ML-r2SCAN+U+rVV10 predicts that the Fe1 H7 O8 P1 Se2(010) surface (#14) (from the bulk band edges) has a VBM depth below vacuum of 5.1 eV. ML-r2SCAN gives P2 S6 Sr2 (#14) (remark: without LO-TO splitting) a highest Γ-point phonon frequency of 609 cm⁻¹. ML-r2SCAN with HSE06 band edges gives Th on Ba's site in Ba2HfO4 (P21/c) (in the growth that favours it most) (remark: further charges may be stable) a formation energy with the Fermi level at midgap of -1.5 eV. ML-HSE06 gives C2 O5 Sr1 (#8) an estimated energy band gap of 6.7 eV. ML-r2SCAN predicts that amorphous Sr–Hf–Si–Al–O (26 at.% Sr, 7.7 at.% Hf, 5.5 at.% Si, 3.4 at.% Al and 57.4 at.% O) (remark: a learned potential made the glass) has a static relative permittivity of 13. ML-r2SCAN gives amorphous WFeB (atomic ratio W:Fe:B = 64:14:22) (remark: a learned potential made the glass) a volumetric mass density of 16.0 g/cm^3. ML-r2SCAN+rVV10 gives O2AgGa (R3m) a heat of formation of -1.4 eV/atom. ML-r2SCAN+rVV10 gives amorphous Al–Zr–Si–O (21.4 at.% Al, 7.7 at.% Zr, 7.7 at.% Si and 63.1 at.% O) (remark: a learned potential made the glass) an E-modulus of 126 GPa. ML-r2SCAN+rVV10 predicts that Br3 Cl3 Gd1 Na3 (#146) has an average electron effective mass of 44 mₑ. ML-r2SCAN+rVV10 gives amorphous Hf59Si25Al16 oxide (remark: a learned potential made the glass) a formation energy E_f of -3.4 eV/atom. ML-HSE06 predicts that Tl5InCl6 (P321) has an estimated energy band gap of 2.9 eV. ML-r2SCAN predicts that the neutral Va_O defect in Mn1 O2 Pb1 (#74) (O-rich) has an E_form of 3.6 eV.